# Output of a DFT surrogate for real and hypothetical materials (not first-principles results)

| formula | symmetry | case | theory | remark | acceptor ionization energy (0/−1) [eV] |
|---|---|---|---|---|---|
| GeSeS | No. 14 | Sb dopant on a Ge site | ML-r2SCAN+rVV10 with HSE06 band edges | further charges may be stable | 1.52 |
| Sr2CrN3 | P-1 | Si on N's site | ML-r2SCAN with HSE06 band edges | further charges may be stable | 1.20 |
| Mg2Zn3SeS4 | I-4m2 | Li on Mg's site | ML-r2SCAN with HSE06 band edges | further charges may be stable | 0.79 |
| La2SiO5 | No. 15 | Mg dopant on a La site | ML-r2SCAN with HSE06 band edges | further charges may be stable | 1.52 |
| ZnH8C6O4 | No. 2 | As dopant on an O site | ML-r2SCAN with HSE06 band edges | further charges may be stable | 3.51 |
| Ag2InGaS4 | I-4 | Ag vacancy | ML-HSE06 hybrid DFT | further charges may be stable | 0.07 |
| In2Se3 | No. 9 | Zn dopant on an In site | ML-HSE06 hybrid DFT | further charges may be stable | 0.22 |
| Au2(SeO3)2(SeO4) | Cmc21 | Ni on Au's site | ML-HSE06 hybrid DFT | further charges may be stable | 1.58 |
| Ir2AlBiS6 | No. 11 | Al vacancy defect | ML-HSE06 hybrid DFT | further charges may be stable | 0.20 |
| La2O2Te | I4/mmm | La vacancy | ML-r2SCAN with HSE06 band edges | further charges may be stable | 0.00 |
| BiAl4As3 | No. 215 | Li dopant on an As site | ML-DD-RSH-CAM | further charges may be stable | 0.78 |
| AlIn2BiS6 | No. 11 | In-on-Bi antisite | ML-r2SCAN+rVV10 with HSE06 band edges | further charges may be stable | 2.10 |
| K2ZrHf3O9 | P63/m | K vacancy | ML-DD-RSH-CAM | further charges may be stable | 2.05 |
| Ge2TeS6 | No. 4 | S-on-Te antisite | ML-r2SCAN+rVV10 with HSE06 band edges | further charges may be stable | 1.88 |
| CuNdS2 | No. 14 | As dopant on a S site | ML-r2SCAN with HSE06 band edges | further charges may be stable; 4f levels left out | 0.48 |
| NbS4 | No. 15 | P dopant on a S site | ML-DD-RSH-CAM | further charges may be stable | 0.84 |